Estimates, from a fitted model

ML-estimated Debye temperature θ_D [kelvin]
Fe2TiGe: 570
Ni6Co6C: 430
Mn3Co: 450
AuLuO4: 310
I0.5Br0.5Ni3: 250
SbFe0.63Nb0.6Te3: 170
B2GeSe4: 230
Ca1.1Ba0.9RuS4: 270
Au2Bi5Ce2: 150
Ga2CaN: 390
Au9Co2Sr: 180
Mo1.5La3.5PB2: 270
Nb0.14Mo0.86B2 (P6/mmm): 760
Nb0.4Mo0.6B2: 780
Pr0.5Ce0.5: 140
Mo3P7: 630